At the ML-r²SCAN level, CaNaI2Br [Pnma] shows a shear modulus of elasticity of 8.3 GPa.
According to ML-r2SCAN+U, MnLaTeO6 [P-31c] has a shear modulus of elasticity of 51 GPa.